These calculated values have been blurred a little, so none is exact.

Going by approximate DFT-r2SCAN, the energy of an interstitial in bulk Si0.75Ge0.25 relative to the main interface site for H as an interstitial at the interface of Si on Si0.75Ge0.25(001) (1.66×10¹⁴ per cm²) (remark: the alloy is an ordered stand-in) should be 0.0 eV.
For Si(Al)-O(N) in wurtzite AlN, approximate DFT-HSE06 gives the E_bind for neutral pair from neutral constituents (positive if bound) as 2.27 eV.
The short answer is that the approximate DFT-HSE06 E_bind for neutral pair from neutral constituents (positive if bound) for H(i)-F(O) in bixbyite Y2O3 is 3.52 eV.
Within approximate DFT-r2SCAN, the grain boundary segregation energy for the lowest-energy site for vanadium solute in W at 850 K comes to about -0.15 eV.
Here the (0/2+) charge transition level above the VBM for H(i)-Sn(Ga) in InGaZnO4 (P2/m, ordered arrangement of the alloy atoms) is given by approximate DFT-HSE06 as about 2.3 eV.
Evaluating the E_f^vac for migration of the Pd(Ru)–v(Ru) pair in hcp Ru (P6_3/mmc) with approximate DFT-r2SCAN gives 3.2 eV.
With the approximate DFT-r2SCAN functional, the bulk-to-interface segregation energy ΔE_seg (In0.25Ga0.75As bulk reference) for the Si-for-Ga or Si-for-In substitution at the heterointerface of In0.25Ga0.75As on (001)-oriented GaAs (at a coverage of 1.56 × 10¹⁴ atoms cm⁻²) works out to -0.01 eV.
Approximate r2SCAN+rVV10 with HSE06 band edges valence band lineup (WS2 measured from PtSTe) for monolayer PtSTe stacked on monolayer WS2 (remark: this method failed a lab check: barrier for holes): -0.99 eV.
Question: For a vacancy of B next to a vacancy of N in h-BN (P63/mmc) (remark: the host may rearrange around v_B–v_N(+2); the host may rearrange around v_B–v_N(+1)), what is the (+/2+) charge transition level below the CBM in approximate DFT-HSE06? Answer: about 5.13 eV.
Note that the approximate DFT-HSE06 (5−/4−) charge transition level below the CBM for O(i)-v(Si) in β-Si3N4 (remark: v_Si–O_i(-4) may not be converged; the host may rearrange around v_Si–O_i(-5); v_Si–O_i(-5) may not be converged; v_Si–O_i can rearrange into a lower defect) is 1.2 eV.
In this work, the (2−/0) charge transition level above the VBM for O(i)-Ge(Zr) in monoclinic ZrO2 at the approximate DFT-HSE06 level is 2.6 eV.
The approximate DFT-HSE06 data give the migration barrier for 3D diffusion for calcium diffusing interstitially in ordered zincblende SiGe (F-43m, 2+ charge state) as about 1.27 eV.
[approximate DFT-r2SCAN] The E_bind for Sn(In)[+] + v(In)[2−] → (Sn(In)-v(In))[−] (positive if bound) for v(In)-Sn(In) in CuAu-type InGaAs2 (ordered arrangement of the alloy atoms) (remark: Sn_In–v_In can rearrange into a lower defect; v_In can rearrange into a lower defect) is 0.73 eV.
[approximate r2SCAN+rVV10 with HSE06 band edges] The conduction band lineup (LaOCl measured from CaFI) for monolayer LaOCl stacked on monolayer CaFI is -0.4 eV.
The approximate DFT-r2SCAN prediction for the Gibbs free energy of grain boundary segregation of Pt solute in Ni at 550 K is -0.47 eV.
